Machine-learning estimates for materials that may not exist

Q: What does ML-HSE give for W2TeSe3 (R3m)?
A: The ion-clamped dielectric constant is 12.3.